Machine-learning estimates, not calculations

With ML-predicted r²SCAN+rVV10, we obtain for Fdd2 Y3Ge5(010) on Cmm2 V2MoO8(010) (remark: this method failed a lab check: work of separation) a work of separation of 2.23 J/m². Calculations on an AuSn₄ (010)/tantalum disilicide (101̄0) stack with ML-predicted r²SCAN+rVV10 yield a work of separation of 2.1 J/m². With ML-predicted r²SCAN+rVV10, we obtain for a silicon (110)/calcium hexafluoroplatinate (011̄2) stack a work of separation of 2.34 J/m². Calculations on a V₃Sn (100)/rubidium iodide (110) stack with ML-predicted r²SCAN+rVV10 (remark: this method failed a lab check: work of separation) yield a work of separation of 0.55 J/m². Calculations on a potassium hexachlorostannate (110)/cesium auride (110) stack with ML-predicted r²SCAN+rVV10 yield a work of separation of 0.27 J/m². Calculations on a platinum (111)/Y₅Ge₃ (101̄0) stack with ML-predicted r²SCAN+rVV10 yield a work of separation of 4.42 J/m². Calculations on a Pt₂B (0001)/rhombohedral lanthanum aluminate (112̄0) stack with ML-predicted r²SCAN+rVV10 (remark: this method failed a lab check: work of separation) yield a work of separation of 1.34 J/m². Calculations on a cobalt(II,III) oxide (100)/Sr₃Ti₂O₇ (001) stack with ML-predicted r²SCAN+rVV10 yield a work of separation of 2.16 J/m².